Machine-learning estimates (not calculations)

At the ML-r²SCAN level, Zr₃Sc₃As₂Pd₃Ru₃Au in I4mm, tetragonal shows a ΔHf of -0.89 eV atom⁻¹.
At the ML-r2SCAN+U level, NbCrHgO₆ in P312, trigonal shows a ΔHf of -1.84 eV atom⁻¹.
At the ML-HSE06 level, gadolinium incorporated on the silver sublattice (Gd_Ag) in In₃AgAs₂Se₂ in P4̄m2, tetragonal (remark: further charges may be stable; 4f levels left out) shows an ε(+/0) − Ev of 0.52 eV.
According to ML-r2SCAN on a learned potential's paths, Ag migration by the interstitial mechanism in AgInS2 in I-42d (charge: 1, path: the easiest) has a barrier height for migration of 0.05 eV.
According to ML-r2SCAN+rVV10, amorphous Sb38As19Se36Te7 (remark: a learned potential made the glass) has an E of 21.8 GPa.
At the ML-r2SCAN+rVV10 level, Au2MgSe4 in P1 (at 300 K) shows a monoisotopic lattice thermal conductivity of 3.22 W/(m·K).
At the ML-r2SCAN+rVV10 level, AgLiKSbS₄ in P3₁, trigonal shows a me* of 0.58 m_0.
According to ML-r2SCAN+rVV10 with HSE06 band edges, a selenium-on-beryllium antisite (Se_Be) in BeCd₃Se₄ in P4̄3m, cubic (remark: further charges may be stable) has an ε(+/0) − Ev of 0.58 eV.